Surrogate-model predictions

Pm-3m TmAu(110) on P-62m Pt2Ge(10-10) by ML-predicted r2SCAN+rVV10 -> work of separation per unit area 3.4 J/m2
Tc(10-10) deposited on Nd2O2Te(103) by ML-predicted r2SCAN+rVV10 (remark: this method failed a lab check: work of separation) -> work of separation per unit area 1.8 J/m2
Pm-3m YMg(111) on Pm-3m ScPd3(100) by ML-predicted r2SCAN+rVV10 -> work of separation per unit area 3.3 J/m2
KPrO2(10-14) deposited on AgAlS2(101) by ML-predicted r2SCAN+rVV10 -> work of separation per unit area 0.7 J/m2
NbB(010) deposited on InTaO4(010) by ML-predicted r2SCAN+rVV10 (remark: this method failed a lab check: work of separation) -> work of separation per unit area 3.2 J/m2
Er(0001) deposited on LuIr2(100) by ML-predicted r2SCAN+rVV10 -> work of separation per unit area 4 J/m2
NaBr(110) deposited on PbF4(001) by ML-predicted r2SCAN+rVV10 -> work of separation per unit area 0.5 J/m2
BaZrN2(001) deposited on ZnGa2O4(100) by ML-predicted r2SCAN+rVV10 -> work of separation per unit area 1.9 J/m2
CuAu(101) in contact with ReB2(10−10) by ML-predicted r2SCAN+rVV10 (remark: this method has passed no lab check, and failed one on pairs that react) -> interface separation energy 3.3 J/m2
P6/mmm NdGa2(0001) on P63/mmc AuSn(10-10) by ML-predicted r2SCAN+rVV10 -> work of separation per unit area 2.2 J/m2
HoRh(110) deposited on BiTi8O7(010) by ML-predicted r2SCAN+rVV10 -> work of separation per unit area 2.3 J/m2
ScB12(100) deposited on SrWO4(112) by ML-predicted r2SCAN+rVV10 (remark: this method failed a lab check: work of separation) -> work of separation per unit area 1.1 J/m2
Ibam SiS2(010) on Fd-3m Si(110) by ML-predicted r2SCAN+rVV10 -> work of separation per unit area 0.2 J/m2
P63/mmc Ru(0001) on I41/a SrZnF4(101) by ML-predicted r2SCAN+rVV10 (remark: this method failed a lab check: work of separation) -> work of separation per unit area 1 J/m2
orthorhombic BaTiO3(010) deposited on YPtSb(110) by ML-predicted r2SCAN+rVV10 -> work of separation per unit area 1.4 J/m2
TmTl(100) deposited on In(101) by ML-predicted r2SCAN+rVV10 -> work of separation per unit area 2.1 J/m2